Compound, Space group, System, Functional, Remark, Result
Ti4GeSi7, P-1, (001) surface plane, ML-r2SCAN+rVV10, -, work function 4.5 eV
Pm-3m LaMg(110) on R-3 La4Ti3O12(01-12), -, -, ML-r2SCAN+rVV10 with HSE06 band edges, this method failed a lab check, electron barrier 0.5 eV
Sr3Co(CN)3, P6_3/m, -, ML-DFT (r2SCAN), -, shear modulus 27 GPa
Fm-3m PbSe(111) on Pm-3m BaSnO3(110), -, -, ML-r2SCAN+rVV10 with HSE06 band edges, -, valence offset (film less substrate) 2.9 eV